Predictions of a model fitted to DFT for known or invented materials (not first-principles results)

ML-r²SCAN+rVV10 run on amorphous B52Sr28Si20 oxide (remark: a learned potential made the glass) finished: ΔE_form = -2.89 eV atom⁻¹
ML-r²SCAN+rVV10 run on non-crystalline P–Al–O (26 at.% P, 3.6 at.% Al and 70.4 at.% O) (remark: a learned potential made the glass) finished: ΔE_form = -2.36 eV atom⁻¹
ML-r²SCAN+rVV10 run on non-crystalline B–Ca–Si–Al–O (17.3 at.% B, 10.4 at.% Ca, 9.6 at.% Si, 2.8 at.% Al and 59.8 at.% O) (remark: a learned potential made the glass) finished: ΔE_form = -2.94 eV atom⁻¹
ML-r2SCAN run on non-crystalline WN (atomic ratio W:N = 81:19) (remark: a learned potential made the glass) finished: ΔE_form = 0.22 eV atom⁻¹
ML-r²SCAN+rVV10 run on amorphous Ga51Sb20S27Te2 (remark: a learned potential made the glass) finished: ΔE_form = -0.29 eV atom⁻¹
ML-r²SCAN+rVV10 run on amorphous Hf50Zr47Ba3 oxynitride with 50% N (remark: a learned potential made the glass) finished: ΔE_form = -2.66 eV atom⁻¹
ML-r²SCAN+rVV10 run on non-crystalline Ta–Ba–Si–O (23.2 at.% Ta, 5.6 at.% Ba, 2.5 at.% Si and 68.7 at.% O) (remark: a learned potential made the glass) finished: ΔE_form = -3.12 eV atom⁻¹
ML-r²SCAN+rVV10 run on non-crystalline NbAsSe (atomic ratio Nb:As:Se = 9:28:63) (remark: a learned potential made the glass) finished: ΔE_form = -0.16 eV atom⁻¹
ML-r²SCAN+rVV10 run on non-crystalline GeSbTeSe (atomic ratio Ge:Sb:Te:Se = 7:32:57:4) (remark: a learned potential made the glass) finished: ΔE_form = 0.01 eV atom⁻¹
ML-r²SCAN+rVV10 run on amorphous Si51Ti49 oxynitride with 15% N (remark: a learned potential made the glass) finished: ΔE_form = -2.80 eV atom⁻¹
ML-r²SCAN+rVV10 run on amorphous Zr66Lu17La12Hf5 oxide (remark: a learned potential made the glass) finished: ΔE_form = -3.72 eV atom⁻¹
ML-r²SCAN+rVV10 run on non-crystalline In–Y–Sn–Hf–O (25.1 at.% In, 6.6 at.% Y, 4.2 at.% Sn, 2.7 at.% Hf and 61.4 at.% O) (remark: a learned potential made the glass) finished: ΔE_form = -2.27 eV atom⁻¹
ML-r2SCAN run on a-FePC (atomic ratio Fe:P:C = 71:17:12) (remark: a learned potential made the glass) finished: ΔE_form = 0.03 eV atom⁻¹
ML-r²SCAN+rVV10 run on non-crystalline Zr–Mg–La–O–N (30.7 at.% Zr, 5.7 at.% Mg, 4.5 at.% La, 29.5 at.% O and 29.5 at.% N) (remark: a learned potential made the glass) finished: ΔE_form = -2.55 eV atom⁻¹
ML-r²SCAN+rVV10 run on non-crystalline P–Si–La–O (14 at.% P, 13.3 at.% Si, 4.4 at.% La and 68.3 at.% O) (remark: a learned potential made the glass) finished: ΔE_form = -2.81 eV atom⁻¹
ML-r²SCAN+rVV10 run on amorphous Ta48Ti40Pb12 oxide (remark: a learned potential made the glass) finished: ΔE_form = -3.01 eV atom⁻¹